Throughout this document, values are a machine-learned model's estimates of what the named functional would produce, not calculations or measurements. Some random noise has been added.

Note on K (110) bonded to Ni₂Si (100) (Co2Si structure) with magnesium at 2.50 monolayer coverage in between (remark: not checked against measurements): work of separation (relaxed separated slabs minus the joined interface, per unit area, with the impurity on its preferred side) with ML-r2SCAN meta-GGA is 0.4 J m-2.
Checked the ML-HSE06 hybrid DFT complex binding energy for neutral defects (positive means attraction) for the Fe_{Sc}–W_{i} center in cubic scandium oxide (Ia-3) and got 2.85 eV.
Our ML-r2SCAN meta-GGA estimate of the segregation energy (final minus initial energy as the dopant leaves the semiconductor interior for the best interface site) for the Cu_i defect at the buried interface of V₃Ge-covered SiGe (110) (remark: an idealized interface) is about -1.9 eV.
For the Eb for neutral pair from neutral constituents (> 0 is attractive) for a fluorine-for-oxygen substitution next to an interstitial niobium atom in monoclinic ZnGaInO₄ (P2/m, chemically ordered alloy), the ML-HSE06 hybrid DFT value is about -0.29 eV.
As for substitutional germanium on the Si site at the interface that Si (001) forms with NbN (remark: an idealized interface), the segregation energy with ML-r2SCAN meta-GGA comes out at about -0.06 eV.
We consider an interstitial niobium atom at the interface between TaSi₂ and Ge (110) (remark: an idealized interface), for which the ML-r2SCAN meta-GGA segregation energy (dopant energy at the best interface site minus that inside the semiconductor) is about -3.07 eV.
For Rh (001) bonded to La₂O₃ (0001) (A-type sesquioxide structure) with 13.1 atoms/nm² of chlorine in between (remark: not checked against measurements), the ML-r2SCAN meta-GGA impurity-modified work of separation is 1.1 J m-2.
In this work, the binding energy (positive if they attract) (between neutral defects) for the Br_{Ge}–Vac_{Ge} center in Ge at the ML-HSE06 hybrid DFT level is 2.4 eV.
Within the ML-HSE06 hybrid DFT approximation, the association energy for neutral pair from neutral constituents (positive if bound) for the Ni_Ge-Sc_Ge complex in zinc-blende SiGe (ordered alloy) takes the value 1.1 eV.
Using ML-r2SCAN+rVV10, we find that the relaxed work of adhesion for W (110) bonded to TaN-terminated TaN (101̄1) (tungsten carbide structure) with zirconium at 13.3 atoms per nm² in between (remark: this method has passed no lab check, and failed one on pairs that react) is 4.00 J m-2.
Checked the ML-HSE06 hybrid DFT interstitial detachment energy (cost of moving the added interstitial far from the cluster, all species neutral) for the defect in diamond-cubic Ge (Fd-3m) made by adding the F_i defect to a monovacancy with one Se substituted in its first shell and got about 1.9 eV.
